Learned estimates of DFT results for real and hypothetical materials

When double perovskite NiMnIn2O6 is calculated with ML-HSE, the estimated bandgap energy is 2.75 eV.

We ran ML-r²SCAN+rVV10 on a Mo(111) contact to single-layer α-In2Se3 (tetrahedral In down) and found that its unrelaxed work of adhesion is 4.82 J/m^2.

We ran ML-r²SCAN+rVV10 on the LuRh2(100)/Si(100) interface (remark: this method failed a lab check) and found that its work of separation per unit area is 4.09 J/m^2.

When the (0 1 0) face of CsSrInS3 (space group Cc) is calculated with ML-r²SCAN, the surface energy is 0.37 J/m^2.

We ran ML-r²SCAN+rVV10 on Li5IrAu4In6 (space group P-421m) and found that its ΔE_f is -0.44 eV per atom.

We ran ML-r²SCAN on Lu4Cr2In5Pd2C2 (space group P21) and found that its ΔE_f is -0.51 eV per atom.

We ran ML-r²SCAN on C49-TiSi2 on CdTe(110) and found that its interfacial energy σ is 0.98 J/m^2.

We ran ML-r²SCAN on K3VO3S (space group P21/m) and found that its electron band mass is 7.6 mₑ.

When amorphous Ge30Sb18Se30As22 is calculated with ML-HSE (remark: a learned potential made the glass), the estimated band gap excluding tail states is 1.52 eV.

When a-Ta0.43Ti0.41La0.16O2.135 is calculated with ML-r²SCAN (remark: a learned potential made the glass), the ε(0) is 23.9.

We ran ML-r²SCAN+rVV10 with HSE06 band edges on an Os(10-10) contact to single-layer MoSi2N4 (remark: this method failed a lab check) and found that its Schottky barrier Φ_n is 0.49 eV.

When Si(110) contacted by ZrC, with interfacial Pt is calculated with ML-r²SCAN, the interfacial energy σ is 0.23 J/m^2.

When a-La0.8Mg0.15Si0.05O1.45 is calculated with ML-r²SCAN (remark: a learned potential made the glass), the ε(0) is 24.5.

When C4H5NO2S2 (space group P212121) is calculated with ML-r²SCAN+rVV10, the electron band mass is 5.7 mₑ.

When the (1 1 0) face of As2GeO4 (space group Fd-3m) (from the bulk band edges) is calculated with ML-HSE, the valence band maximum below the vacuum level is 5.97 eV.

When Cu0.64Ni0.09Ge0.27 metallic glass is calculated with ML-r²SCAN (remark: a learned potential made the glass), the ΔE_f is 0.08 eV per atom.

When a-Ge0.09Sb0.5Te0.21Se0.2 is calculated with ML-r²SCAN (remark: a learned potential made the glass), the ε(0) is 38.7.

We ran ML-r²SCAN+rVV10 on the V3S(110)/Au(100) interface (remark: this method failed a lab check) and found that its work of separation per unit area is 2.76 J/m^2.

We ran an ML model of a learned potential on amorphous Si88Al12 oxide and found that its density is 2.22 g/cc.

We ran ML-HSE06 + SOC on the In0.5Ga0.5As–Al0.75Ga0.25As0.6875Sb0.3125 heterointerface on a (001) InP substrate (remark: this method failed a lab check) and found that its VBO (first layer relative to the second layer) is 0.02 eV.

We ran ML-r²SCAN on the (1 0 0) face of Y5Hf2C13 (space group Pm) and found that its surface energy is 1.21 J/m^2.

We ran ML-r²SCAN+rVV10 on bilayer NiPS3 (remark: this method failed a lab check) and found that its separation energy per unit area is 0.276 J/m^2.

When Mg2AgB3 (space group R-3m) is calculated with ML-r²SCAN, the K_0 is 121 GPa.

When amorphous P38S33Te24Se5 is calculated with ML-r²SCAN (remark: a learned potential made the glass), the ε(0) is 13.3.

We ran ML-r²SCAN on the (0001) face of Ta9Zr10In20 (space group R-3m) and found that its workfunction is 4.20 eV.

We ran ML-r²SCAN+U on LuMoO4Cl (space group Pmma) and found that its estimated bandgap energy is 3.17 eV.

When the Zn0.125Cd0.6875Mg0.1875S–In0.375Ga0.625As0.375P0.625 heterointerface on a (001) GaAs substrate is calculated with ML-HSE06 + SOC (remark: this method failed a lab check), the VBO (first layer relative to the second layer) is -1.33 eV.

When PdCoO2(01-12)/PtO2(010) is calculated with ML-r²SCAN+rVV10 with HSE06 band edges (remark: this method failed a lab check), the Schottky barrier Φ_n is 0.97 eV.

When the (105) surface of NaMo6Sb2 (space group I4/mmm) is calculated with an ML model of the study of adsorption in HSE06 (starting from r²SCAN's structures), the sulfur adsorption energy calculated with the HSE06 hybrid functional is -2.40 eV.

When amorphous silicon yttrium oxynitride (Y/(Si+Y) = 0.35, N/(N+O) = 0.23) is calculated with ML-HSE (remark: a learned potential made the glass), the estimated E_gap (incl. tail states) is 4.68 eV.

When Na3Zr2IO6 (space group Cm) is calculated with ML-GW (G0W0 from r²SCAN), the estimated bandgap energy is 3.92 eV.

We ran ML-r²SCAN+U+rVV10 on KNaCrMo2O10 (space group P212121) and found that its ΔE_f is -1.95 eV per atom.